Approximate values from a learned model for known or invented materials:

With ML-HSE06, on the structure from r2SCANh, we obtain for HfNbO4 (C2/m, monoclinic) an ion-clamped dielectric constant from the HSE06 hybrid functional of 4.7.
With ML-DFT-HSE06, we obtain for CaTa4O11 (P6322) an electronic part of the relative permittivity (ε_el) of 4.4.
Calculations on Cd5Mg2Se4Te3 (P6_3mc, hexagonal) with ML-r2SCAN and r2SCAN+rVV10 yield an electronic part of the relative permittivity (ε_el) of 6.2.
With ML-DFT-HSE06, we obtain for F6Sn2V (P-3m1, trigonal) an electronic part of the relative permittivity (ε_el) of 3.1.
With ML-DFT-HSE06, we obtain for MoO7Zr2 (P2_1, monoclinic) an electronic part of the relative permittivity (ε_el) of 4.2.
With ML-DFT-HSE06, we obtain for potassium tetrathioarsenate (I-43m, cubic) an electronic part of the relative permittivity (ε_el) of 3.5.
With ML-DFT-r2SCAN, we obtain for ordered inverse spinel dizinc stannate (P4_322, tetragonal) an electronic part of the relative permittivity (ε_el) of 4.1.
Calculations on MoO8Ta2 (P2_1/c, monoclinic) with ML-DFT-HSE06 yield an electronic part of the relative permittivity (ε_el) of 4.7.
With ML-DFT-r2SCAN, we obtain for lithium strontium orthophosphate (P1, triclinic) an electronic part of the relative permittivity (ε_el) of 2.6.
Calculations on C10H18BF3NO3PS (P-1, triclinic) with ML-DFT-r2SCAN yield a r2SCAN electronic dielectric constant of 2.4.
Calculations on GeNd2O5 (P2_1/c, monoclinic) with ML-DFT-r2SCAN yield an electronic part of the relative permittivity (ε_el) of 3.8.
With ML-DFT-r2SCAN, we obtain for Ca4N12P6Se (P1, triclinic) an electronic part of the relative permittivity (ε_el) of 4.0.
Calculations on F6LaOTa (P2_1, monoclinic) with ML-r2SCAN and HSE06 yield an electronic part of the relative permittivity (ε_el) of 2.4.
With ML-DFT-r2SCAN, we obtain for Cs3GeMoS16Se15 (P-1, triclinic) a r2SCAN electronic dielectric constant of 5.2.
With ML-r2SCAN0, we obtain for RbTh2(PO4)3 (C2/c) an electronic part of the relative permittivity (ε_el) of 2.9.
With ML-DFT-HSE06, we obtain for erbium orthoaluminate (Pnma, orthorhombic) an electronic part of the relative permittivity (ε_el) of 3.7.